# Surrogate-model predictions for materials that may not exist

When Sc₂Rh₅InB₂ (C222₁) is calculated with ML-r²SCAN, the enthalpy of formation is -0.8 eV/atom.
When amorphous In₄₃Sb₂₆Se₃₁ is calculated with ML-r2SCAN+rVV10 (remark: a learned potential made the glass), the Young's modulus is 37 GPa.
When the (110) surface of TiAl (P4/mmm) is calculated with ML-r²SCAN, the DFT-r2SCAN adsorption energy of atomic hydrogen is -0.5 eV.
We ran ML-r²SCAN on Ti₃Mn₂Se₄S₆ (R3̄m) and found that its K0 is 29 GPa.
We ran ML-r2SCAN+rVV10 with HSE06 band edges on mercury incorporated on the lead sublattice (Hg_Pb) in PbS (Fm3̄m) (defect formation energy minimized over growth conditions) (remark: further charges may be stable) and found that its midgap formation energy is 0.2 eV.
When ordered Zr₂Al₀.₇₅Ga₀.₂₅ (Pnma) is calculated with ML-r²SCAN, the ωp is 2.1 eV.
When amorphous Sc43Zn25Ni24Ga8 oxide is calculated with ML-r2SCAN+rVV10 (remark: a learned potential made the glass), the volumetric mass density is 4.7 g/cc.
When C₁₅H₁₉N (P1̄) is calculated with ML-r2SCAN+rVV10, the mh* is 8 m_e.
When the (011̄2) face of Sc₄Te (P3̄m1) is calculated with ML-r²SCAN, the vacuum work function is 3.4 eV.
We ran an ML model of a dielectric-dependent hybrid with spin–orbit coupling on the β-Al₀.₇₅Ga₁.₂₅O₃/β-Al₁.₅In₀.₂₅Ga₀.₂₅O₃ interface, strained to β-Al₀.₇₅Sc₀.₂₅GaO₃ (010) (remark: this method failed a lab check) and found that its CBO (second layer relative to the first layer) is 0.2 eV.
We ran ML-r2SCAN+rVV10 on LaPrCr₂Sb₆O₁₉ (P4̄) and found that its enthalpy of formation is -2.1 eV/atom.
We ran ML-HSE on amorphous Si₀.₄₉Ti₀.₂₇Y₀.₁₄La₀.₁O₁.₈₈ (remark: a learned potential made the glass) and found that its predicted E_gap (incl. tail states) is 4.7 eV.
We ran ML-r2SCAN+rVV10 on the (1 0 2) face of LiMg₂GaS₄ (I4̄2m) and found that its ionization energy is 6.3 eV.
We ran ML-r²SCAN on crystalline Ru3Pd on amorphous Al2O3 with 7 O/nm² between them (remark: a learned potential made the glass) and found that its W_sep (unrelaxed) is 1.3 J/m^2.
When Mo₄PdAu₃C₂ (P3̄m1) is calculated with ML-r²SCAN, the predicted energy band gap is 0.0 eV.
When Sc₂(CN₂)₃ (R32) is calculated with ML-r²SCAN, the conduction-band effective mass is 2.2 m_e.
We ran ML-HSE06 with spin–orbit coupling on the AlP/ZnS₀.₆₂₅Se₀.₁₈₇₅Te₀.₁₈₇₅ interface, strained to In₀.₁₈₇₅Al₀.₈₁₂₅P (001) (remark: this method failed a lab check) and found that its CBO (second layer relative to the first layer) is 0.4 eV.
We ran ML-r²SCAN on CaZrF6 (Cmme) and found that its conduction-band effective mass is 9 m_e.
When K₂RbP₃Pt₃Se₉ (P1̄) is calculated with ML-r2SCAN+rVV10, the modulus of rigidity (G) is 9 GPa.
When amorphous Ge51Bi21Se28 is calculated with ML-r2SCAN+rVV10 (remark: a learned potential made the glass), the volumetric mass density is 5.7 g/cc.
When amorphous Ga₀.₆₁Sc₀.₃₉O₁.₅ is calculated with an ML model of a learned potential, the volumetric mass density is 4.2 g/cc.
We ran an ML model of a dielectric-dependent hybrid with spin–orbit coupling on the BiGaO₃/SrTiO₃ interface, strained to SrTiO₃ (001) (remark: this method failed a lab check) and found that its VBO (first layer relative to the second layer) is 0.6 eV.
When Sr₆InRu₂O₁₂ (C2/m) is calculated with ML-r²SCAN, the enthalpy of formation is -2.4 eV/atom.
We ran ML-r²SCAN on Zr3Y on amorphous HfO2 (remark: a learned potential made the glass; this method failed a lab check) and found that its effective workfunction Φ_eff is 3.4 eV.